minrecordite (CaZn(CO3)2) / ML-r2SCAN+rVV10 (remark: without LO-TO splitting) / ω_max(Γ): 1411 cm^-1
(10-1) Ga7Ge2 surface [P2/m] / ML-r²SCAN / surface energy σ: 0.5 J/m2
LaInO3 [R-3c] / ML-r2SCANh (remark: without LO-TO splitting) / ω_max(Γ): 660 cm^-1
KGdZnSe3 [Cmcm] / ML-r2SCAN+rVV10 / hole mass: 0.8 mₑ
amorphous Si62Sc38 oxynitride with 9% N / ML-HSE (remark: a learned potential made the glass) / predicted band gap including tail states: 4.8 eV
Rb3AcSc2TiS8 [Imm2] / ML-r²SCAN / formation enthalpy: -2.0 eV/atom
a-GeSiSbS (atomic ratio Ge:Si:Sb:S = 26:14:11:49) / ML-r2SCAN+D3 (remark: a learned potential made the glass) / energy of formation: -0.3 eV/atom
YSc2Ga3Ag6S12 [P3], at 300 K / ML-r2SCAN+rVV10 / lattice thermal conductivity without isotope scattering: 0.5 W/(m K)
Cu3Au(111)–GaS monolayer interface / ML-r2SCAN+rVV10 with HSE06 band edges (remark: this method failed a lab check) / n-type barrier height: 0.6 eV
TiSnO4 [R-3] / ML-r2SCAN+U and HSE06 / ε(0): 21
(11-20) Sr2RuSi surface [R3m] / an ML model of the study of adsorption in HSE06+D4 (starting from r2SCAN's structures) / S* adsorption energy ΔE_ads (hybrid DFT, HSE06+D4): -3.1 eV
a-TeSe (atomic ratio Te:Se = 46:54) / ML-r2SCAN with HSE06's shift (remark: a learned potential made the glass; this method failed a lab check) / predicted optical gap E_opt from Tauc extrapolation: 0.7 eV